Estimated by a model fitted to DFT

4H-SiC in P63mc, P-on-Si substitution and the Mn_i defect side by side by estimated HSE06 (remark: shallow levels aren't counted) => transition level for +2/+1 relative to the VBM 1.48 eV
polar orthorhombic HfO2, substitutional Se on the O site directly beside the Hf vacancy by estimated HSE06 (remark: shallow levels aren't counted) => +2/0 level relative to the VBM 2.08 eV
beta-Ga2O3, nearest-neighbor pair of Sr in place of one Ga atom and C replacing an O atom by ML-estimated HSE06 (remark: shallow levels aren't counted) => 0/-1 level relative to the VBM 3.48 eV
c-In2O3, N_O-S_O complex by surrogate HSE06 (remark: shallow levels aren't counted) => transition level above valence band (+3/+1) 1.49 eV
HfZrO4 in Pc, Ti on the Hf sublattice adjacent to In occupying one Hf site, an ordered alloy by surrogate HSE06 (remark: shallow levels aren't counted) => transition level above valence band (-2/-3) 5.23 eV
wurtzite AlN in P63mc, B on Al's site next to In on Al's site by surrogate HSE06 (remark: shallow levels aren't counted) => E(0/-2) − E_VBM 5.58 eV
wurtzite GaN, nearest-neighbour pair of one Y atom in place of a host Ga atom and Sr on the Ga sublattice by surrogate HSE06 (remark: shallow levels aren't counted) => thermodynamic 0/-1 level above the valence band 0.71 eV
monoclinic ZrO2, single Ga atom replacing Zr next to interstitial Ni by estimated HSE06 (remark: shallow levels aren't counted) => ε(+2/+1) referenced to the valence band edge 1.26 eV